Crystal & Theory & Remark & Ideal work of separation [J/m^2] \\
\hline
trigonal Mg3Sb2 (10-11) with an orthorhombic Ni2Si (001) overlayer & ML-r²SCAN+rVV10 & this method failed a lab check & 1.71 \\
P-31c Ti3O(0001) on P3221 SiO2(10-10) & ML-r²SCAN+rVV10 & this method failed a lab check & 4.03 \\
Immm V3B4(112) on I-42d CuGaS2(101) & ML-r²SCAN+rVV10 & this method failed a lab check & 1.67 \\
hexagonal Ti2AlN (0001) with a hexagonal Ti3SiC2 (0001) overlayer & ML-r²SCAN+rVV10 & this method failed a lab check & 5.56 \\